Approximate values: calculated results with some random noise added.

At the approximate r2SCAN+rVV10 with HSE06 band edges level, the valence offset (film less substrate) for the orthorhombic RbO(001)/cubic GeTe(110) heterojunction is -0.7 eV.
The approximate DFT-r2SCAN number for the metastable transition level above valence band (+1/0) of a chlorine atom occupying a tellurium lattice site neighboring a chlorine atom occupying a tellurium lattice site in ZnTe (remark: the host may rearrange around Cl_Te–Cl_Te(0)) is about 0.5 eV.
Based on approximate r2SCAN+rVV10 with HSE06 band edges, the conduction offset (film less substrate) for the chalcopyrite AgAlTe2(101)/cubic YNiBi(110) heterojunction is estimated at about 0.9 eV.
In the case of Si0.46875Ge0.46875Sn0.0625/GeSn (Sn content 9.375%), pseudomorphic on Ge(001), the hole barrier from the first layer into the second from approximate HSE06 + spin-orbit coupling is -0.57 eV.
Estimated transition level below conduction band (0/-1) for a barium atom occupying a hafnium lattice site neighboring fluorine in an interstitial position in monoclinic HfO2 (remark: Ba_Hf–F_i can rearrange into a lower defect) (approximate DFT-HSE06): about 4.9 eV.
The table lists the approximate DFT-r2SCAN activation energy of diffusion for vacancy-assisted diffusion of substitutional platinum on nickel sites in Ni as about 2.9 eV.
Density functional theory with approximate DFT-r2SCAN puts the transition level above valence band (0/-1) for a magnesium atom occupying a silicon lattice site neighboring a phosphorus atom occupying a silicon lattice site in 4H-SiC at 0.80 eV.
Q: What is the approximate DFT-HSE06 binding energy (positive if they attract) (between neutral defects) for hydrogen in an interstitial position neighboring nitrogen in an interstitial position in monoclinic HfO2 (P2_1/c) (remark: H_i–N_i can rearrange into a lower defect; N_i can rearrange into a lower defect)? A: 3.98 eV.
For an oxygen atom occupying a nitrogen lattice site neighboring a phosphorus atom occupying a silicon lattice site in β-Si3N4, the transition level above valence band (+2/0) at the approximate DFT-r2SCAN level of theory is 1.5 eV.
In the approximate DFT-r2SCAN description of vacancy-assisted diffusion of substitutional manganese on cobalt sites in fluorite-type CoSi2 (Fm-3m) (remark: The search reached its limit of time before it had tried every likely hop, so a lower path is likelier than usual), the migration barrier (at least along [0 1 1]) is about 2.32 eV.
For reference, the approximate DFT-HSE06 binding energy (positive if they attract) (Fermi level at the valence band's top) for an aluminum atom occupying a silicon lattice site neighboring a titanium atom occupying a hafnium lattice site in zircon-type HfSiO4 is 0.06 eV.
The approximate DFT-r2SCAN data give the transition level above valence band (-1/-2) for a vacancy of S next to a vacancy of S in 2H-WS2 (P63/mmc) (remark: v_S–v_S(-2) has its parts in two layers) as 1.17 eV.
Result for a calcium atom occupying a gallium lattice site neighboring a germanium atom occupying a gallium lattice site in monoclinic Ga2O3, approximate DFT-HSE06 level, binding energy (positive if they attract) (Ca_Ga(0) + Ge_Ga(+1) → Ca_Ga–Ge_Ga(+1)): -0.5 eV.
Property: energy relative to the main interface site (in place of Ga, in the interior of GaAs); system: a substitutional Mg impurity (Ga or In site) at the In0.5Ga0.5P/GaAs(001) interface (1.56×10¹⁴ cm⁻²); approximate DFT-HSE06 value: about 0.1 eV.
Note that the approximate DFT-r2SCAN lowest energy found relative to the nearest pair (charge -2, 4.21 Å apart) for Li on Mg's site next to Na on Mg's site in MgO (Fm-3m) is -0.05 eV.
Checked the approximate DFT-r2SCAN upper bound on the migration barrier (in all three dimensions) for migration of the lanthanum interstitial in ordered zinc blende GaInAs2 (P-4m2, 3+ charge state) and got 1.40 eV.
Within the approximate DFT-HSE06 approximation, the transition level below conduction band (0/-1) for Mo on W's site next to N on Se's site in 2H-WSe2 (P63/mmc) takes the value 1.10 eV.
Our approximate DFT-r2SCAN estimate of the unrelaxed work of separation for a-HfSiO4 covered by crystalline Mo, interfacial oxygen 4.5 nm⁻² (remark: a learned potential made the glass) is 1.3 J/m².
